Approximate values from a learned model for known or invented materials (not simulated directly)

1. amorphous GeAsSe (atomic ratio Ge:As:Se = 6:44:50): ML-r2SCAN+D3 (remark: a learned potential made the glass) estimated energy gap excluding band tails 1.65 eV
2. Bi2GeTe4 (space group C2/m), Ge vacancy: ML-r2SCAN+rVV10 with HSE06 band edges (remark: further charges may be stable) (1-/0) level relative to the valence band maximum 0.02 eV
3. monoclinic technetium antimonide (TcSb2) (space group C2/m), (001) surface plane: ML-r2SCAN specific surface energy 0.80 J/m^2
4. 1L MoSSe (S side down) in contact with RuAl(110): ML-r2SCAN+rVV10 with HSE06 band edges (remark: this method failed a lab check) barrier height ΦBn 0.67 eV
5. amorphous Sc–O–N (45.6 at.% Sc, 26.7 at.% O and 27.8 at.% N): ML-r2SCAN+rVV10 (remark: a learned potential made the glass) gravimetric density 3.81 g/cm³
6. NaMoGeP3 (space group P3m1): ML-r2SCAN estimated bandgap 0.25 eV
7. GaAsSb (Sb fraction 0.3125)/InP (substrate: InP(001)): ML-HSE06 + spin-orbit coupling (remark: this method failed a lab check) valence-band edge of GaAs0.6875Sb0.3125 above that of InP 0.77 eV
8. monoclinic sodium metasilicate (space group P21): ML-DD-r2SCANH with spin-orbit coupling estimated bandgap 8.58 eV
9. Al8In3Ga21Sb32 (space group P21/m): ML-r2SCAN optical permittivity ε_opt 14.2
10. orthorhombic intermetallic Ca10Zn10Ga9Ir6 (space group Pbcn): ML-HSE06 estimated bandgap 0.00 eV
11. monoclinic CoS13Si17P (space group Pm): ML-HSE06 estimated bandgap 0.56 eV
12. monoclinic thallium silver vanadium oxide (TlAgV2O6) (space group C2/c), Va_V center, in the growth that favours it most: ML-r2SCAN with HSE06 band edges (remark: further charges may be stable) defect formation energy with EF halfway between the VBM and CBM 3.38 eV